Estimated by a model fitted to DFT

Crystal; Theory; Remark; Ideal work of separation [J/m^2]
film of TaO₂(100) on PtGe₂(110); estimated r2SCAN+rVV10; -; 0.4
film of Mo₅Si₃(100) on Y₂Ge₂O₇(001); estimated r2SCAN+rVV10; this method failed a lab check: work of separation; 1.6
film of WP₂(021) on K(110); estimated r2SCAN+rVV10; -; 1.5
film of TaSb₂(101̄) on β-W(111); estimated r2SCAN+rVV10; -; 3.1
film of MgPSe₃(0001) on WSe₂(0001); estimated r2SCAN+rVV10; -; 0.3
P-3m1 Mg3Sb2(0001) on P-3m1 Nd2O2Se(01-11); estimated r2SCAN+rVV10; -; 0.8
film of ZnSe(111)A on SrF₂(111); estimated r2SCAN+rVV10; -; 0.6
film of RbHoSe₂(101̄4) on OsAl₂(110); estimated r2SCAN+rVV10; -; 1.1
Pm-3m TiTc(111) on Cmcm DyCl3(010); estimated r2SCAN+rVV10; this method failed a lab check: work of separation; 1.2
film of ZnGeAs₂(101) on LiAlSi(110); estimated r2SCAN+rVV10; -; 1
Fd-3m LaMg2(100) on P4/mmm NbRu(101); estimated r2SCAN+rVV10; -; 2.8
film of SrWO₄(101) on NbBO₄(100); estimated r2SCAN+rVV10; -; 0.7
R-3m MgAl2Se4(0001) on R-3m RbDyO2(10-14); estimated r2SCAN+rVV10; -; 0.3
Pm-3m ScRh3(111) on P6/mmm SrAg5(0001); estimated r2SCAN+rVV10; -; 2.8
film of NiCl₂(0001) on LaOS(201); estimated r2SCAN+rVV10; -; 0.3
film of NiAs(101̄0) on rhombohedral Al₂O₃(011̄2); estimated r2SCAN+rVV10; this method failed a lab check: work of separation; 0.4
film of PtCoO₂(0001) on Sr₂Ru₃O₁₀(100); estimated r2SCAN+rVV10; -; 2.4
film of Ir(111) on SrMoO₄(112); estimated r2SCAN+rVV10; this method failed a lab check: a work of adhesion's change between two substrates; 0.8
Cr(110) on TiAl-ended Ti3AlC(001) (antiperovskite structure); estimated r2SCAN+rVV10; this method has passed no lab check, and failed one on pairs that react; 3.3
film of W₅Si₃(100) on SrPd₅(112̄1); estimated r2SCAN+rVV10; -; 3.4
film of AlSb(111)B on BaMg₂As₂(0001); estimated r2SCAN+rVV10; -; 1.1
film of Ru(101̄1) on MoP(101̄1); estimated r2SCAN+rVV10; -; 4.9
film of Nb₃S₄(101̄0) on Pt₂Si₃(0001); estimated r2SCAN+rVV10; -; 1.8
film of AuSn(101̄0) on ZrRh₃(100); estimated r2SCAN+rVV10; -; 2.9
film of Al₃Sc(111) on InTaO₄(010); estimated r2SCAN+rVV10; this method failed a lab check: a work of adhesion's change between two substrates; 2
film of Ti₃Al(101̄0) on TiW(100) [bcc (100)]; estimated r2SCAN+rVV10; -; 4
F-43m AlP(110) on Pm-3m K3OI(100); estimated r2SCAN+rVV10; -; 1.2
film of Nb₄N₅(100) on SrAu₂O₄(112); estimated r2SCAN+rVV10; this method failed a lab check: work of separation; 4.3
film of LuIr₂(100) on YNi₂(100); estimated r2SCAN+rVV10; -; 5.2
Pa-3 PdSb2(110) on P21/c Pt5Se4(001); estimated r2SCAN+rVV10; -; 1.4
film of NbSi₂(101̄0) on SnO₂(110); estimated r2SCAN+rVV10; this method failed a lab check: work of separation; 2.4
I4/mmm VNi3(112) on Fd-3m Si(111); estimated r2SCAN+rVV10; this method failed a lab check: work of separation; 3.8